Machine-learning estimates, not calculations

{"formula": "P-3m1 TiSe2(0001) on Pnma Co2Si(001)", "xc": "ML-predicted r2SCAN+rVV10", "work of separation per unit area [J/m^2]": 1.25}
{"formula": "Hf₅Te₄(110)/LiI(100) interface", "xc": "ML-predicted r2SCAN+rVV10", "remark": "this method failed a lab check: work of separation", "work of separation per unit area [J/m^2]": 0.4}
{"formula": "P2/c ScTaO4(110) on F-43m LiAlSi(110)", "xc": "ML-predicted r2SCAN+rVV10", "work of separation per unit area [J/m^2]": 0.93}
{"formula": "Al(001) bonded to NaTaO₃(010)", "xc": "ML-predicted r2SCAN+rVV10", "remark": "this method failed a lab check: a work of adhesion's change between two substrates", "interface separation energy [J/m^2]": 0.62}
{"formula": "RuAl(110) on HfSi2(111) (C49 structure)", "xc": "ML-predicted r2SCAN+rVV10", "remark": "this method has passed no lab check, and failed one on pairs that react", "interface separation energy [J/m^2]": 4.15}
{"formula": "NbGa₃(112)/Cu₃VSe₄(110) interface", "xc": "ML-predicted r2SCAN+rVV10", "remark": "this method failed a lab check: work of separation", "work of separation per unit area [J/m^2]": 1.18}
{"formula": "ZnTe(110)/KDyS₂(101̄4) interface", "xc": "ML-predicted r2SCAN+rVV10", "work of separation per unit area [J/m^2]": 0.39}
{"formula": "I4/mmm NbPd3(101) on P4/mbm Nb3B2(100)", "xc": "ML-predicted r2SCAN+rVV10", "work of separation per unit area [J/m^2]": 5.29}